# Learned estimates of DFT results for known or invented materials (not simulated directly)

## Hf-Pt-Sn compound HfPtSn3 (P21/m, no. 11)
ML-r2SCAN results
interband part of Im ε(ω) at a photon energy of 1.5 eV: 34.1

## Gd4Si3S12 (R3c, no. 161)
ML-r2SCAN results
energy separation to the next valence band of the same spin: 0.005 eV

## Ba6Ti3In3Ag3Pt25 (I-4, no. 82)
ML-r2SCAN results
imaginary part of the dielectric function at 633 nm: 25.7

## Sn3GeS8 (Immm)
ML-DD-r2SCANH with spin-orbit coupling results
DD-r²SCANH Eg(min. direct) − Eg(fundamental): 0.090 eV

## MgGaAgI3Br3 (Aea2, no. 41)
ML-r2SCAN results
integrated molar absorption coefficient of the strongest IR band: 256 km/mol

## magnesium zirconium platinum antimonide (MgZrPt2Sb2) (I-42d, no. 122)
ML-r2SCAN results
elastic stiffness C66: 62.2 GPa

## Cs2PdBr5Cl (Pmn21)
ML-r2SCAN+U+rVV10 results
density-of-states mass md* for holes: 3.91 mₑ

## ZrSiTe4 (Cmc21, no. 36)
ML-r2SCAN+rVV10 results
estimated dE_g^dir/d ln V: 1.73 eV

## C6H6BrCuNO4 (P21/c)
ML-r2SCAN+rVV10 results
net magnetization: 0.043 T

## Ir(111) (Fm-3m) on Ni2Si(101) (Pnma)
ML-r2SCAN+rVV10 results
shortest nearest-neighbor distance across the interface: 2.32 angstrom

## CuC10N2H6Br6 (P-1)
ML-r2SCAN+rVV10 results
DOS effective mass md* of the conduction band: 10.7 mₑ

## lutetium iridium oxide (Lu2IrO5) (Cmcm, no. 63)
ML-HSE06 results
n: 2.19

## Ba2LuAsO6 (P321)
ML-r2SCAN shifted to the HSE06 gap results
refractive index at 589 nm: 1.98

## Y-Pt-Cu compound Y2PtCu (Amm2, no. 38)
ML-r2SCAN results
reflectance at 450 nm: 43.1 %

## interface of AlAsSb (31.25% Sb) with GaAsP (6.25% P), (001) orientation, at the in-plane lattice constant of InP
ML-HSE06 with spin–orbit coupling results
estimated band gap of the first layer: 1.51 eV

## ordered CdSn0.5Ge0.5P2 (I-4, no. 82)
ML-r2SCAN results
highest shear-mode piezoelectric charge coefficient: 2.58 pC/N

## Mg-Ni-Ag-Sn compound Mg32Ni16AgSn15 (Fmm2, no. 42)
ML-r2SCAN results
total DOS at the Fermi energy: 0.291 per eV per atom

## Fe2NiB4O10 (P21/c, no. 14)
ML-r2SCAN+U results
elastic stiffness C11: 388 GPa

## lutetium cesium oxide (LuCsO2) (R-3m, no. 166)
ML-r2SCAN results
vibrational Helmholtz free energy at 1000 K: -347 meV atom⁻¹

## Zr8MoRuN8 (P-31m)
ML-r2SCAN results
maximum local magnetic moment: 0.68 μB

## Mg-Hf-Ga compound MgHfGa2 (P4/mmm, no. 123)
ML-r2SCAN results
volume per atom: 17.5 Å³ per atom

## barium nickel copper arsenide (BaNiCuAs2) (I-4m2, no. 119)
ML-r2SCAN results
absorptive part ε2 of the interband dielectric function averaged from 800 to 2500 nm: 19.4

## Si3Co2Te (P4/mmm, no. 123)
ML-r2SCAN results
wavelength of the reflectance dip: 474 nm

## CdSb2S4 (C2/m, no. 12)
ML-r2SCAN with spin–orbit coupling results
spin-orbit-induced spin splitting in the valence band: 0.00 meV